MgZnTi2O6 (R3) / ML-r2SCAN / largest shear thickness coupling k2: 0 %